Estimated by a model fitted to DFT

A complex of an interstitial Cu atom and the Ni interstitial at nearest-neighbour separation in sapphire (Al2O3) was studied in surrogate HSE06 (remark: shallow levels aren't counted), where its transition level below conduction band (+2/+1) equals 4.25 eV. Diffusing C interstitials in charge state +2 in Ge (space group Fd-3m) (diamond-cubic) was studied in ML-estimated r2SCAN, where its energy barrier for diffusion (excluding formation) equals 0.65 eV. Within ML-HSE06, Bi interstitial [-1] in BAs (zinc-blende) is found to have a kinetic barrier to long-range diffusion of 1.7 eV. The first-neighbour pair formed by the Sn-on-Sc substitution and the Sb_Sc substitutional defect in cubic Sc2O3 was studied in ML-estimated HSE06 (remark: shallow levels aren't counted), where its +3/+1 level, VBM-referenced equals 3.16 eV. Within ML-estimated r2SCAN, Pt_int in the +2 charge state in YOF (space group R-3m) (rhombohedral) is found to have a migration barrier of 1.89 eV. A nearest-neighbor pair of interstitial K and the Zr vacancy in zircon, ZrSiO4 was studied in estimated HSE06, where its binding energy (positive if they attract) (Fermi level at the valence band's top) equals 1.56 eV. Within ML-estimated r2SCAN, S_W + V_W complex in W (bcc) is found to have a migration barrier of 1.88 eV. The Al_Zn-W_Zn pair in zinc-blende ZnSe was studied in surrogate HSE06 (remark: shallow levels aren't counted), where its transition level for +2/+1 relative to the VBM equals 1.22 eV.